1L-BiOCl in contact with Re(10-10) was studied in ML-r2SCAN+rVV10 with HSE06 band edges (remark: this method failed a lab check), where its ΦBn equals -0.33 eV.
1L-SnSe in contact with Pt3Sn(111) was studied in ML-r2SCAN+rVV10 with HSE06 band edges (remark: this method failed a lab check), where its ΦBn equals 0.91 eV.
monolayer WSi2N4 on Au(111) was studied in ML-r2SCAN+rVV10 with HSE06 band edges (remark: this method failed a lab check), where its ΦBn equals 1.56 eV.
monolayer WSi2N4 on Cr(110) was studied in ML-r2SCAN+rVV10 with HSE06 band edges (remark: this method failed a lab check), where its ΦBn equals 0.43 eV.
1L-BiOI in contact with VS2 was studied in ML-r2SCAN+rVV10 with HSE06 band edges (remark: this method failed a lab check), where its ΦBn equals 0.79 eV.
1L-Bi2Se3 in contact with TaC(100) was studied in ML-r2SCAN+rVV10 with HSE06 band edges (remark: this method failed a lab check), where its ΦBn equals -0.89 eV.
monolayer GeS on Pt(110) was studied in ML-r2SCAN+rVV10 with HSE06 band edges (remark: this method failed a lab check), where its ΦBn equals 1.02 eV.
Within ML-r2SCAN+rVV10 with HSE06 band edges, monolayer SnSe2 on Td-MoTe2 (remark: this method failed a lab check) is found to have a ΦBn of 0.21 eV.
Within ML-r2SCAN+rVV10 with HSE06 band edges, 1L-arsenene in contact with HfN(100) (remark: this method failed a lab check) is found to have a ΦBn of 0.44 eV.
1L-ZrNCl in contact with PtTe was studied in ML-r2SCAN+rVV10 with HSE06 band edges (remark: this method failed a lab check), where its ΦBn equals 0.29 eV.
Within ML-r2SCAN+rVV10 with HSE06 band edges, 1L-SnSe in contact with V(100) (remark: this method failed a lab check) is found to have a ΦBn of 0.64 eV.
Within ML-r2SCAN+rVV10 with HSE06 band edges, 1L-SnS in contact with Re(10-10) (remark: this method failed a lab check) is found to have a ΦBn of 0.65 eV.